-- ML-estimated band gap of K3SBr is 2.9 electron volts

-- ML-estimated band gap of Pd0.8Ru0.2Se2 is 0.40 electron volts

-- ML-estimated band gap of Rb2GeSm4O9 is 4.6 electron volts

-- ML-estimated static relative permittivity of La3FeO6 is 17

-- ML-estimated thermal conductivity λ of CuBiSe2 is 1.68 W/(m K)

-- ML-estimated unit-cell parameter a of Ti0.9Zr0.099Cr1.881Mo0.12 (space group #227) is 7.51 Å

-- ML-estimated lattice constant c of Ba2SeS [#122] is 12.78 angstroms

-- ML-estimated thermal conductivity λ of NbIP is 4.07 W/(m K)

-- ML-estimated band gap of Pnma SnS0.62O0.38 is 1.1 electron volts

-- ML-estimated band gap of Na0.1Ag0.9ScO2 is 3.8 electron volts

-- ML-estimated bulk modulus B of Cu2.99Ni0.01N0.98O0.05 (#221) is 110 gigapascals

-- ML-estimated band gap of Zn2V2O6.4S0.6 is 1.5 electron volts